ML estimates for real and hypothetical materials (not simulated directly).

Crystal & Symmetry & System & Method & Result \\
\hline
Ba$_{4}$CrO$_{8}$W & Cmmm, No. 65 & (111)-oriented surface & ML-DFT (r2SCAN) & occupied surface-state energy referenced to the valence band top 0.232 eV \\
KNa$_{2}$RbSe$_{2}$ & P4mm, No. 99 & - & ML-r2SCAN+rVV10 shifted to the HSE06 gap & Abbe value 11.9 \\
Gd2SF4 & R-3m & - & ML-r2SCAN+U shifted to the HSE06 gap & n(0) 1.93 \\
YbPt2Si & Pnma & - & ML-DFT (r2SCAN) & imaginary part of the interband dielectric function at 5 eV 7.01 \\